Surrogate-model predictions

| Crystal | Method | Work of separation [J/m²] |
|---|---|---|
| titanium dioxide (110) [P42/mnm] with a tetragonal InGaSb2(100) [zincblende (110)] overlayer | ML-estimated r2SCAN+rVV10 | 0.6 |